A fitted model's guesses for real and hypothetical materials (not simulated directly).

orthorhombic BaAu2P4(001) contacted by AuCu3-type TmIn3(110) by ML-r2SCAN+rVV10 with HSE06 band edges (remark: this method failed a lab check; 4f levels left out) -> Schottky barrier Φn 0.32 eV
Zr4CAs2P (No. 146) by ML-r2SCAN -> G 92 GPa
Ba0.5Sr0.5TiO3/Ba0.5Sr0.5ZrO3 on SrZrO3(001) by an ML model of a dielectric-dependent hybrid+SOC (remark: this method failed a lab check) -> conduction band offset ΔEc (positive if lower in Ba0.5Sr0.5TiO3) 1.62 eV
trilithium phosphate (Li3PO4) (No. 31), substitutional Cl on the O site by ML-HSE06 (remark: further charges may be stable) -> ε(-/0) − Ev 5.55 eV